# ML estimates for real and hypothetical materials (not simulated directly)

We ran ML-r2SCAN with HSE06's shift on glassy Sb9B19Te52Se20 (remark: a learned potential made the glass; this method failed a lab check) and found that its predicted Tauc bandgap Eg is 0.9 eV. We ran ML-r2SCAN with HSE06's shift on amorphous La54Ta28Al14Hf4 oxide (remark: a learned potential made the glass; this method failed a lab check) and found that its predicted Tauc bandgap Eg is 5.2 eV. We ran ML-r2SCAN with HSE06's shift on glassy In40Te10Se50 (at.%) (remark: a learned potential made the glass; this method failed a lab check) and found that its predicted Tauc bandgap Eg is 1.1 eV. When glassy Al0.7Zr0.3O0.567N0.722 is calculated with ML-r2SCAN with HSE06's shift (remark: a learned potential made the glass; this method failed a lab check), the predicted Tauc bandgap Eg is 3.6 eV. When glassy (Al2O3)0.709(MgO)0.291 is calculated with ML-r2SCAN with HSE06's shift (remark: a learned potential made the glass; this method failed a lab check), the predicted Tauc bandgap Eg is 5.3 eV. When glassy (La2O3)0.96(Al2O3)0.04 is calculated with ML-r2SCAN with HSE06's shift (remark: a learned potential made the glass; this method failed a lab check), the predicted Tauc bandgap Eg is 4.9 eV. When glassy Si0.64B0.29Ca0.07O0.874N0.607 is calculated with ML-r2SCAN with HSE06's shift (remark: a learned potential made the glass; this method failed a lab check), the predicted Tauc bandgap Eg is 5.2 eV. We ran ML-r2SCAN with HSE06's shift on glassy (B2O3)0.71(Ta2O5)0.29 (remark: a learned potential made the glass; this method failed a lab check) and found that its predicted Tauc bandgap Eg is 5.2 eV.